Estimated by a model fitted to DFT

At the ML-predicted r2SCAN+rVV10 level, cubic Pt(110)/orthorhombic KNbO3(100) (remark: this method failed a lab check: work of separation) shows a work of interfacial separation of 0.66 J/m^2.

According to ML-predicted r2SCAN+rVV10, cubic TiRu(111)/cubic PdAs2(111) has a work of interfacial separation of 4.33 J/m^2.